Estimates, from a fitted model

# ML-estimated electrical resistivity [μΩ cm]; ML-estimated volume per atom [Å³]; ML-estimated melting point T_m [K]; ML-estimated highest zone-centre phonon frequency [cm⁻¹]; ML-estimated shear modulus G [GPa]
CeB1.6Ga0.4C2 61 12.00 2198 1199 90
YCoPO 138 14.55 1846 536 68
Sr8Ga7.04Si27Ge11.96 126 20.6 1026 399 40
Pd1.37Au2.63 3.70 16.10 1434 165 39
rhombohedral PdIrO2 [#166] 10.9 12.12 1674 696 66
Bi0.97Sb0.03 91 34.8 534 105 13
Ho0.75Pm0.25Rh3B 58 14.54 1938 518 74
ScTi6Ge6 80 16.37 1925 360 90